* hexagonal strontium protactinium oxide Sr2Pa2O7 (space group P6_3mc, No. 186), O-site vacancy: ML-DFT-HSE06 (remark: further charges may be stable) trap level Et − Ev (−1/0) 4.19 eV
* tetragonal Ag2BeSiSe4 (space group I-4, No. 82), Ag-site vacancy: ML-DFT-HSE06 (remark: further charges may be stable) trap level Et − Ev (−1/0) 0.09 eV
* rhombohedral BaHf(BO3)2 (space group R-3c, No. 167), substitutional Be impurity at the B site: ML-r2SCAN with HSE06 band edges (remark: further charges may be stable) trap level Et − Ev (−1/0) 1.36 eV
* orthorhombic La2Ti2O7 (space group Cmc2_1, No. 36), substitutional N impurity at the O site: ML-DFT-r2SCAN (remark: further charges may be stable) trap level Et − Ev (−1/0) 1.79 eV
* orthorhombic ordered Sn0.25Ge0.25Si0.5 (space group I2_12_12_1, No. 24), substitutional Al impurity at the Ge site: ML-DD-RSH-CAM (remark: further charges may be stable) trap level Et − Ev (−1/0) 0.00 eV
* monoclinic BeLaAgPo3 (space group P2_1/m, No. 11), substitutional Hf impurity at the La site: ML-r2SCAN+rVV10 with HSE06 band edges (remark: further charges may be stable) trap level Et − Ev (−1/0) 1.08 eV
* triclinic Cd3Cu6SnGe2Se12 (space group P1, No. 1), Cu on the Cd site: ML-r2SCAN+rVV10 with HSE06 band edges (remark: further charges may be stable) trap level Et − Ev (−1/0) 0.04 eV
* monoclinic cadmium zinc iodide Cd2Zn3I8 (space group P2_1/m, No. 11), I-site vacancy: ML-r2SCAN+rVV10 with HSE06 band edges (remark: further charges may be stable) trap level Et − Ev (−1/0) 1.81 eV
* CsTh2As3 (space group P-6m2), As vacancy: ML-r2SCAN+rVV10 with HSE06 band edges (remark: further charges may be stable) trap level Et − Ev (−1/0) 1.43 eV
* monoclinic GeMo2O8 (space group C2/c, No. 15), Ge-site vacancy: ML-r2SCAN with HSE06 band edges (remark: further charges may be stable) trap level Et − Ev (−1/0) 2.07 eV
* monoclinic strontium bismuth oxide Sr2Bi2O5 (space group P2_1/m, No. 11), substitutional Li impurity at the Sr site: ML-r2SCAN with HSE06 band edges (remark: further charges may be stable) trap level Et − Ev (−1/0) 1.07 eV
* BaCa3F8 (space group Pm-3m), S on F's site: ML-DFT-HSE06 (remark: further charges may be stable) trap level Et − Ev (−1/0) 4.62 eV
* RbAgSe4 (space group P212121), F on Se's site: ML-r2SCAN+rVV10 with HSE06 band edges (remark: further charges may be stable) trap level Et − Ev (−1/0) 0.80 eV
* LiAlGe2P4 (space group I-4), Fe on Al's site: ML-DFT-HSE06 (remark: further charges may be stable) trap level Et − Ev (−1/0) 0.77 eV
* monoclinic Li2GeSnS4 (space group Pc, No. 7), Ge on the Sn site: ML-r2SCAN+rVV10 with HSE06 band edges (remark: further charges may be stable) trap level Et − Ev (−1/0) 2.28 eV
* monoclinic KBaYSi2O7 (space group P2_1/c, No. 14), substitutional Ni impurity at the Si site: ML-r2SCAN with HSE06 band edges (remark: further charges may be stable) trap level Et − Ev (−1/0) 2.02 eV
* orthorhombic potassium sodium tantalum sulfide K2NaTaS4 (space group Fddd, No. 70), Ta on the Na site: ML-DFT-HSE06 (remark: further charges may be stable) trap level Et − Ev (−1/0) 3.62 eV
* rhombohedral gadolinium gallium oxide GdGaO3 (space group R-3c, No. 167), substitutional N impurity at the O site: ML-r2SCAN with HSE06 band edges (remark: further charges may be stable) trap level Et − Ev (−1/0) 1.99 eV
* SrCuScSe3 (space group C2/m), Ni on Cu's site: ML-r2SCAN+rVV10 with HSE06 band edges (remark: further charges may be stable) trap level Et − Ev (−1/0) 1.06 eV
* Ag2InAlTe4 (space group I-4), Mg on Al's site: ML-r2SCAN+rVV10 with HSE06 band edges (remark: further charges may be stable) trap level Et − Ev (−1/0) 0.04 eV
* RbPaOCl4 (space group C2/m), In on Pa's site: ML-DD-RSH-CAM (remark: further charges may be stable) trap level Et − Ev (−1/0) 2.80 eV
* K2GaH5C4O8 (space group P-1), Na on K's site: ML-DFT-HSE06 (remark: further charges may be stable) trap level Et − Ev (−1/0) 5.79 eV
* Al2SbAs (space group P-4m2), C on As's site: ML-r2SCAN+rVV10 with HSE06 band edges (remark: further charges may be stable) trap level Et − Ev (−1/0) 0.04 eV
* monoclinic Fe15Si32P32W (space group C2/c, No. 15), Fe-site vacancy: ML-DD-RSH-CAM (remark: further charges may be stable) trap level Et − Ev (−1/0) 0.65 eV
* tetragonal sodium iron sulfide NaFeS2 (space group I4/mcm, No. 140), substitutional Nb impurity at the Fe site: ML-r2SCAN+rVV10 with HSE06 band edges (remark: further charges may be stable) trap level Et − Ev (−1/0) 2.16 eV
* orthorhombic InTeMoP4S8 (space group Pbcm, No. 57), substitutional As impurity at the S site: ML-r2SCAN+rVV10 with HSE06 band edges (remark: further charges may be stable) trap level Et − Ev (−1/0) 0.90 eV
* monoclinic Zn2Si2As3P (space group C2, No. 5), substitutional C impurity at the P site: ML-DFT-HSE06 (remark: further charges may be stable) trap level Et − Ev (−1/0) 0.03 eV
* rhombohedral lithium yttrium sulfide LiYS2 (space group R-3m, No. 166), substitutional Mg impurity at the Y site: ML-r2SCAN+rVV10 with HSE06 band edges (remark: further charges may be stable) trap level Et − Ev (−1/0) 0.36 eV
* triclinic Hf4Bi8Se15S5 (space group P-1, No. 2), Hf on the S site: ML-DFT-HSE06 (remark: further charges may be stable) trap level Et − Ev (−1/0) 1.32 eV
* hexagonal lutetium fluoride LuF3 (space group P6_3/m, No. 176), substitutional Mg impurity at the Lu site: ML-r2SCAN with HSE06 band edges (remark: further charges may be stable) trap level Et − Ev (−1/0) 2.74 eV
* Y2ZnS4 (space group Pnma), Ni on Zn's site: ML-DFT-HSE06 (remark: further charges may be stable) trap level Et − Ev (−1/0) 2.09 eV
* AlSb (space group F-43m), In on Al's site: ML-DD-RSH-CAM (remark: further charges may be stable) trap level Et − Ev (−1/0) 1.87 eV